{"formula": "germanium-silicon-arsenic-selenium glass (20 at.% Ge, 12 at.% Si, 8 at.% As and 60 at.% Se)", "xc": "ML-r2SCAN+rVV10", "remark": "a learned potential made the glass", "E_form [eV per atom]": -0.23}
{"formula": "amorphous SiO2/HfO2 gate stack with 50% Tc–50% Ti oxide dipole layer", "xc": "ML-r2SCAN meta-GGA", "remark": "a learned potential made the glass; this method failed a lab check; the HfO2 is largely crystalline", "V_t shift [V]": -0.215}
{"formula": "(1 2 1)-oriented ZrCoNi surface", "sg": "Imma", "xc": "ML-RPBE", "O adsorption energy (RPBE) [eV]": -2.11}
{"formula": "LaScNi2Ge2", "sg": "P3m1", "xc": "ML-r2SCAN meta-GGA", "intrinsic resistivity at 300 K [micro-ohm cm]": 40.3}